Approximate values from a learned model for possibly hypothetical materials (not first-principles results).

Calculations on Ag2TiGeO5 in Cmc2_1 with ML-r2SCAN yield an estimated Eg of 1.39 eV.